Learned estimates of DFT results (not calculations).

With ML-r2SCAN+rVV10 with HSE06 band edges, we obtain for tetragonal CuInSe₂ (110) with a hexagonal WSe₂ (0001) overlayer a valence offset (film less substrate) of 0.29 eV. With ML-r2SCAN+rVV10 with HSE06 band edges, we obtain for tetragonal Ba₂TiSi₂O₈ (100) with a cubic ScN (100) overlayer a valence offset (film less substrate) of 3.86 eV. With ML-r2SCAN+rVV10 with HSE06 band edges, we obtain for hexagonal SrAgP (101̄4) with a wurtzite-stannite Cu₂ZnSiS₄ (010) overlayer a valence offset (film less substrate) of -1.87 eV. With ML-r2SCAN+rVV10 with HSE06 band edges, we obtain for cubic BaSnO₃ (100) with an orthorhombic Ba₂ZnSb₂ (010) overlayer a valence offset (film less substrate) of 3.19 eV.